Estimated by a model fitted to DFT

With ML-estimated r²SCAN+rVV10, we obtain for a cubic Y2C3(100)/tetragonal Pd4Se(001) junction a work of separation of 3.41 J m⁻². With ML-estimated r²SCAN+rVV10, we obtain for CuZn(110) in contact with N-terminated Ta2N(11−21) (remark: this method has passed no lab check, and failed one on pairs that react) a work of separation of 2.02 J m⁻². Calculations on an orthorhombic LaRh(001)/hexagonal La(0001) junction with ML-estimated r²SCAN+rVV10 yield a work of separation of 2.12 J m⁻². With ML-estimated r²SCAN+rVV10, we obtain for an orthorhombic Ag2SeO4(001)/trigonal Se(10-10) junction a work of separation of 0.43 J m⁻². With ML-estimated r²SCAN+rVV10, we obtain for Fm-3m Li2S(110) on F-43m VFeSb(110) a work of separation of 1.5 J m⁻². Calculations on a cubic HoRh(111)/cubic NaBr(100) junction with ML-estimated r²SCAN+rVV10 (remark: this method failed a lab check: work of separation) yield a work of separation of 0.66 J m⁻². With ML-estimated r²SCAN+rVV10, we obtain for Pnma Co2Si(001) on Im-3m V(110) a work of separation of 5.38 J m⁻². Calculations on a cubic Cr(110)/monoclinic BaBiO3(111) junction with ML-estimated r²SCAN+rVV10 (remark: this method failed a lab check: work of separation) yield a work of separation of 3.76 J m⁻².